Surrogate-model predictions for known or invented materials (not calculations)

SSc2SeTe3Zn2 in I4mm, No. 107, temperature: 300 by ML-r²SCAN+rVV10 → Tr(κL)/3 of the isotopically pure material at 300 K (BTE, r2SCAN functional) 3.3 W/(m·K)
CrP3O6 in P213, temperature: 300 by ML-r²SCAN → Tr(κL)/3 of the isotopically pure material at 300 K (BTE, r2SCAN functional) 1.01 W/(m·K)